Surrogate-model predictions

Within ML-estimated hybrid DFT (HSE06), a Ga-for-Si substitution complexed with a Ca-for-Si substitution (GaSi–CaSi) in alpha-quartz silicon dioxide (P3<sub>2</sub>21, No. 154) (remark: shallow levels aren't counted) is found to have a (-3/-2) triple acceptor level above the valence band of 4.76 eV.

In on Hf's site next to interstitial Cr in monoclinic HfO2 (P21/c) was studied in ML-estimated hybrid DFT (HSE06) (remark: shallow levels aren't counted), where its (0/+1) donor level above the valence band equals 3.07 eV.

Within surrogate hybrid DFT (HSE06), interstitial Cu complexed with interstitial Be (Cu<sub>i</sub>–Be<sub>i</sub>) in 3C-silicon carbide (remark: shallow levels aren't counted) is found to have a (+1/+3) transition level above the valence band of 0.98 eV.

Within surrogate hybrid DFT (HSE06), a N-for-O substitution complexed with a Mn-for-Hf substitution (NO–MnHf) in HfZrO<sub>4</sub> (HZO) (Pc, No. 7) (modeled as an ordered alloy) (remark: shallow levels aren't counted) is found to have a (-4/-3) transition level above the valence band of 5.06 eV.